Surrogate-model predictions

We ran surrogate r²SCAN+rVV10 on I41/amd Sn(100) on Ibam Ba2ZnAs2(110) (remark: this method failed a lab check: work of separation) and found that its work of separation is 0.83 J/m².

We ran surrogate r²SCAN+rVV10 on In2O3 (11−20) (corundum structure) covered by Re (0001) (remark: this method failed a lab check: a work of adhesion's change between two substrates) and found that its work of separation is 2.46 J/m².

When P6_3/mmc Co (10-10) on P4/mbm Hf3Ge2 (110) is calculated with surrogate r²SCAN+rVV10, the work of separation is 4.08 J/m².

When R-3m Ba2PCl (0001) on P-3m1 SrMg2N2 (0001) is calculated with surrogate r²SCAN+rVV10, the work of separation is 0.28 J/m².

When P6_3/mmc Ti2GaC (0001) on P-3c1 Mg4Ta2O9 (0001) is calculated with surrogate r²SCAN+rVV10 (remark: this method failed a lab check: work of separation), the work of separation is 2.49 J/m².

We ran surrogate r²SCAN+rVV10 on V-terminated V3Si (111) (A15 structure) covered by Sb (0001) (remark: this method has passed no lab check, and failed one on pairs that react) and found that its work of separation is 2.57 J/m².

When R3m InSe (0001) on Pnnm Bi2O2S (021) is calculated with surrogate r²SCAN+rVV10, the work of separation is 0.26 J/m².

When Fm-3m YPo (100) on Fd-3m Y2Ti2O7 (100) is calculated with surrogate r²SCAN+rVV10 (remark: this method failed a lab check: work of separation), the work of separation is 1.21 J/m².

We ran surrogate r²SCAN+rVV10 on Pbam Ti9Se2(100) on F-43m BN(110) (remark: this method failed a lab check: work of separation) and found that its work of separation is 2.65 J/m².

When Pmn21 TaIrTe4(001) on P4/mmm TaRu(111) is calculated with surrogate r²SCAN+rVV10, the work of separation is 1.82 J/m².

When NiGe (210) (MnP structure) covered by CuAu (101) is calculated with surrogate r²SCAN+rVV10 (remark: this method has passed no lab check, and failed one on pairs that react), the work of separation is 2.21 J/m².

When Pnnm CuSe2(101) on Fm-3m ScAs(100) is calculated with surrogate r²SCAN+rVV10, the work of separation is 0.69 J/m².

We ran surrogate r²SCAN+rVV10 on Pm-3m MgAu (111) on I4/mcm V5Si3 (101) and found that its work of separation is 2.49 J/m².

When Fm-3m NbC (100) on P4/mmm MnPt (001) is calculated with surrogate r²SCAN+rVV10, the work of separation is 2.96 J/m².

We ran surrogate r²SCAN+rVV10 on P6_3/mmc RhTe (10-10) on Fm-3m Au (111) and found that its work of separation is 1.1 J/m².

When B-terminated Mo2B (001) (CuAl2 structure) covered by Ru (0001) is calculated with surrogate r²SCAN+rVV10 (remark: this method has passed no lab check, and failed one on pairs that react), the work of separation is 5.05 J/m².